Estimates, from a fitted model

Table. ML-estimated volume per atom [Å³].
LiNbHg3O6 14.00
Er2Ba3Si3O12 14.40
SrSi7Ir3 15.58
CuYTlSe3 24.6
IrDySr2Se6 24.8
MnPH6BrO5 (Pmn2_1, #31) 11.31
AgAl0.14Cr0.86O2 11.73
SrZnAsCl 24.1
NdNaCs2Te3O12 16.06
Ti3K3Te11 (P2_1/c, #14) 32.4
Ir2Fe6Se9S4 17.70
F11KLaRb3Te 18.35
TaRb2I6 41.1
Na5C3O5F (P21/c) 13.07
NaSbTe6I16O6F30 22.8
H7C2SeBrN4O4 11.36